BaZnSnSe4 in R-3 / ML-r²SCAN / vib. free energy (50 K) 21.7 meV per atom
ScZnLa$_6$ in No. 139 / ML-r²SCAN / Im(ε) at 633 nm 23.8
Zn$_3$Ni$_4$Mg in No. 166 / ML-r²SCAN / hyperbolic bandwidth 0.000 eV
Dy$_2$LaCaAs$_4$ in No. 10 / ML-r2SCAN+rVV10 / average interband dielectric loss factor ε″ over the 800–2500 nm band 11.9
Pt$_4$Sc$_3$La$_2$Si$_6$ in No. 71 / ML-r²SCAN / imaginary part of the interband dielectric function at 2 eV 17.8
W$_4$Rh$_4$Ir in No. 139 / ML-r²SCAN / imaginary part of the interband dielectric function at 1.5 eV 43.6
GaAsO4 in I41/amd, at 300 K / ML-r²SCAN / percentage of κ$_{lat}$ carried by phonon coherences 7.8
Sr2TmTaO6 in Imm2 / ML-r²SCAN / maximum piezoelectric energy-harvesting figure of merit (FOM) 1.77 GPa
Al$_3$Zn$_3$TcSb$_2$Pt$_8$ in No. 1 / ML-r²SCAN / imaginary part of the interband dielectric function at 1.5 eV 28.9
Ca$_3$Si$_2$P$_4$ in No. 15 / ML-r2SCAN with spin–orbit coupling / coefficient α of the SOC-induced valence-band spin splitting 0.0000 eV Å
CoHgMn2O6 in C2/m / ML-r2SCANh / J$_s$ 0.017 T
Sr$_2$NAt in No. 166 / ML-r2SCAN+rVV10 / estimated E$_g$ (direct) 2.00 eV